Properties predicted by machine learning for known or invented materials (not simulated directly)

ML-r2SCAN run on Cr₇MgSb₂ (I4/mmm, #139) finished: resistivity times mean free path = 32.2 ×10⁻¹⁶ Ω m²
ML-r2SCAN run on Pd₆Y₂Ge (I4/mmm, #139) finished: resistivity times mean free path = 20.2 ×10⁻¹⁶ Ω m²
ML-r2SCAN run on Pd6Ir3In (P21/m) finished: resistivity times mean free path = 12.8 ×10⁻¹⁶ Ω m²
ML-r2SCAN run on SnAu₂Ag₃ (Fddd, #70) finished: resistivity times mean free path = 13.1 ×10⁻¹⁶ Ω m²
ML-r2SCAN run on BaSrFePt5 (Pm) finished: resistivity times mean free path = 26.7 ×10⁻¹⁶ Ω m²
ML-r2SCAN run on Ni₃MgSb₂ (P6₄22, #181) finished: resistivity times mean free path = 22.0 ×10⁻¹⁶ Ω m²
ML-r2SCAN run on MoFeNbMg (P4/mmm, #123) finished: resistivity times mean free path = 17.3 ×10⁻¹⁶ Ω m²
ML-r2SCAN run on YMn4Al8 (I4/mmm) finished: resistivity times mean free path = 25.6 ×10⁻¹⁶ Ω m²